Learned estimates of DFT results (not simulated directly)

Calculations on the (11̄1) facet of sodium manganese phosphate (NaMnPO₄) (space group P1̄, No. 2) with ML-r2SCAN+U yield a predicted surface gap of 3.51 eV.